Estimates from a network trained on simulations for materials that may not exist (not calculations).

We ran ML-DFT-r2SCAN on amorphous SiO₂/HfO₂ with a mixed-oxide dipole layer (50% Nb, 50% V) (remark: a learned potential made the glass; this method failed a lab check; the HfO2 is largely crystalline) and found that its threshold shift is -0.267 V.
We ran ML-DFT-r2SCAN on amorphous SiO₂/HfO₂ with a mixed-oxide dipole layer (75% Zr, 25% W) (remark: a learned potential made the glass; this method failed a lab check; the HfO2 is largely crystalline) and found that its threshold shift is -0.124 V.
When amorphous SiO₂/HfO₂ with a mixed-oxide dipole layer (75% Bi, 25% Ga) is calculated with ML-DFT-r2SCAN (remark: a learned potential made the glass; this method failed a lab check; the HfO2 is largely crystalline), the threshold shift is -0.571 V.
When amorphous SiO₂/HfO₂ with a mixed-oxide dipole layer (50% La, 50% Ra) is calculated with ML-DFT-r2SCAN (remark: a learned potential made the glass; this method failed a lab check; the HfO2 is largely crystalline), the threshold shift is -0.917 V.
When amorphous SiO₂/HfO₂ with a mixed-oxide dipole layer (50% B, 50% Lu) is calculated with ML-DFT-r2SCAN (remark: a learned potential made the glass; this method failed a lab check; the HfO2 is largely crystalline), the threshold shift is -0.186 V.
We ran ML-DFT-r2SCAN on amorphous SiO₂/HfO₂ with a mixed-oxide dipole layer (75% Nd, 25% Bi) (remark: a learned potential made the glass; this method failed a lab check; the HfO2 is largely crystalline) and found that its threshold shift is -0.657 V.
We ran ML-DFT-r2SCAN on amorphous SiO₂/HfO₂ with a mixed-oxide dipole layer (75% Ge, 25% Ac) (remark: a learned potential made the glass; this method failed a lab check; the HfO2 is largely crystalline) and found that its threshold shift is -0.255 V.
We ran ML-DFT-r2SCAN on amorphous SiO2/HfO2 with an oxide layer of 75% Ca and 25% Ti (remark: a learned potential made the glass; this method failed a lab check; the HfO2 is largely crystalline) and found that its threshold shift is -0.660 V.
When amorphous SiO₂/HfO₂ with a mixed-oxide dipole layer (75% Ga, 25% Tl) is calculated with ML-DFT-r2SCAN (remark: a learned potential made the glass; this method failed a lab check; the HfO2 is largely crystalline), the threshold shift is -0.350 V.
When amorphous SiO₂/HfO₂ with a mixed-oxide dipole layer (75% Sm, 25% Sn) is calculated with ML-DFT-r2SCAN (remark: a learned potential made the glass; this method failed a lab check; the HfO2 is largely crystalline), the threshold shift is -0.395 V.
We ran ML-DFT-r2SCAN on amorphous SiO2/HfO2 with an oxide layer of 75% Sc and 25% W (remark: a learned potential made the glass; this method failed a lab check; the HfO2 is largely crystalline) and found that its threshold shift is -0.123 V.
We ran ML-DFT-r2SCAN on a-SiO₂/(Al,Ho)Ox/a-HfO₂ (interlayer with Al:Ho = 50:50 and 10.9×10¹⁴ cations cm⁻²) (remark: a learned potential made the glass; this method failed a lab check; the HfO2 is largely crystalline) and found that its threshold shift is -0.152 V.
When amorphous SiO₂/HfO₂ with a mixed-oxide dipole layer (50% Gd, 50% Be) is calculated with ML-DFT-r2SCAN (remark: a learned potential made the glass; this method failed a lab check; the HfO2 is largely crystalline), the threshold shift is -0.237 V.
When amorphous SiO₂/HfO₂ with a mixed-oxide dipole layer (50% Nb, 50% In) is calculated with ML-DFT-r2SCAN (remark: a learned potential made the glass; this method failed a lab check; the HfO2 is largely crystalline), the threshold shift is -0.137 V.
We ran ML-DFT-r2SCAN on amorphous SiO₂/HfO₂ with a mixed-oxide dipole layer (50% Mg, 50% Ti) (remark: a learned potential made the glass; this method failed a lab check; the HfO2 is largely crystalline) and found that its threshold shift is -0.180 V.
We ran ML-DFT-r2SCAN on amorphous SiO₂/HfO₂ with a mixed-oxide dipole layer (50% Nd, 50% P) (remark: a learned potential made the glass; this method failed a lab check; the HfO2 is largely crystalline) and found that its threshold shift is -0.439 V.
When the amorphous SiO₂/HfO₂ interface with 3.6×10¹⁴ thulium atoms per cm² added as an oxide layer is calculated with ML-DFT-r2SCAN (remark: a learned potential made the glass; this method failed a lab check; the HfO2 is largely crystalline), the threshold shift is -0.244 V.
We ran ML-DFT-r2SCAN on amorphous SiO2/HfO2 with an oxide layer of 75% Be and 25% Sm (remark: a learned potential made the glass; this method failed a lab check; the HfO2 is largely crystalline) and found that its threshold shift is -0.114 V.
We ran ML-DFT-r2SCAN on amorphous SiO2/HfO2 with an oxide layer of 75% La and 25% Ti (remark: a learned potential made the glass; this method failed a lab check; the HfO2 is largely crystalline) and found that its threshold shift is -0.496 V.
When amorphous SiO2/HfO2 with an oxide layer of 75% Yb and 25% Sn is calculated with ML-DFT-r2SCAN (remark: a learned potential made the glass; this method failed a lab check; the HfO2 is largely crystalline), the threshold shift is -0.196 V.
We ran ML-DFT-r2SCAN on a-SiO₂/(Be,Po)Ox/a-HfO₂ (interlayer with Be:Po = 50:50 and 10.9×10¹⁴ cations cm⁻²) (remark: a learned potential made the glass; this method failed a lab check; the HfO2 is largely crystalline) and found that its threshold shift is -0.630 V.
We ran ML-DFT-r2SCAN on amorphous SiO₂/HfO₂ with a mixed-oxide dipole layer (50% Nb, 50% Tb) (remark: a learned potential made the glass; this method failed a lab check; the HfO2 is largely crystalline) and found that its threshold shift is -0.189 V.
We ran ML-DFT-r2SCAN on amorphous SiO₂/HfO₂ with a mixed-oxide dipole layer (75% Li, 25% Th) (remark: a learned potential made the glass; this method failed a lab check; the HfO2 is largely crystalline) and found that its threshold shift is -0.838 V.
When amorphous SiO2/HfO2 with an oxide layer of 75% Y and 25% Mg is calculated with ML-DFT-r2SCAN (remark: a learned potential made the glass; this method failed a lab check; the HfO2 is largely crystalline), the threshold shift is -0.390 V.